Calculated results with some random noise added

When Lu on Hf's site next to Mg on Hf's site in monoclinic HfO2 is calculated with approximate HSE06 (remark: the host may rearrange around Lu_Hf–Mg_Hf(-1)), the -1/-3 level, VBM-referenced is 0.93 eV.